At the ML-r2SCAN+rVV10 with HSE06 band edges level, I4/mmm BaO2(001) on R-3m Ba2PCl(10-14) shows a valence band offset Ev(film) − Ev(substrate) of -1.94 eV.
According to ML-HSE06 hybrid DFT, Mn1 N5 Ru3 Zr1 (space group R-3m) has a predicted energy gap of 0.00 eV.
According to ML-r2SCAN with HSE06's shift, amorphous Ta₀.₅₄Ti₀.₂₅Hf₀.₂₁O₂.₂₇ (remark: a learned potential made the glass; this method failed a lab check) has a predicted optical gap E_opt from Tauc extrapolation of 4.39 eV.
According to ML-r2SCAN meta-GGA, Hf1 Ir2 Ni1 (space group P4/mmm) has a bulk elastic modulus of 262 GPa.
According to ML-HSE06 hybrid DFT, RbAl3P6O20 (space group C2221) has a predicted energy gap of 7.46 eV.
At the ML-r2SCAN on a learned potential's paths level, B diffusing interstitially in B2 Mg1 (space group R-3m) (path: the easiest) shows a migration energy of 0.57 eV.
At the ML-r2SCAN+rVV10 with HSE06 band edges level, a film of scheelite-type CaZnF₄(001) on pyrochlore Ca₂Ta₂O₇(100) shows a valence band offset Ev(film) − Ev(substrate) of -3.91 eV.
At the ML-r2SCAN+rVV10 level, Ba1 Sb2 Se5 (space group I4₁/a) shows an effective mass of electrons of 0.74 m_0.
According to ML-r2SCAN+rVV10, As3 Cs2 Te1 (space group Cmcm) has an effective mass of electrons of 0.52 m_0.
According to ML-r2SCAN meta-GGA, amorphous Al₄B₁₅Fe₅₃Ni₂₈ (remark: a learned potential made the glass; the modulus is about 15% above a fully relaxed glass's) has an E-modulus of 150 GPa.
At the ML model of a dielectric-dependent hybrid + SOC level, the SrTiO₃–KSb₀.₂₅Ta₀.₇₅O₃ heterointerface on SrSnO₃(001) (remark: this method failed a lab check) shows a conduction band offset Ec(second layer) − Ec(first layer) of 0.14 eV.
At the ML-r2SCAN meta-GGA level, a-ZrO₂ with a Zn₃Ta overlayer, with 4.5 interfacial O atoms per nm² (remark: a learned potential made the glass) shows a work of separation W_sep without relaxation of 2.86 J m-2.
At the ML model of a learned potential level, amorphous Al₁₃Ga₆Ge₅₅Se₂₆ shows a mass density ρm of 4.55 g/cm3.
At the ML-HSE06 hybrid DFT level, a Sb self-interstitial in Cl8 Fr1 H2 Sb1 (space group P-1) (remark: further charges may be stable) shows a transition level ε(+/0) measured from the VBM of 2.13 eV.
According to an ML model of a dielectric-dependent hybrid + SOC, β-Al1.25Ga0.75O3/β-Al0.5Ga1.5O3 on β-Al0.75Ga1.25O3(−201) (remark: this method failed a lab check) has a valence band offset Ev(first layer) − Ev(second layer) of -0.26 eV.
At the ML-HSE06 hybrid DFT level, Cl4 Rb2 Zn1 (space group Pnma) shows an optical dielectric constant of 2.49.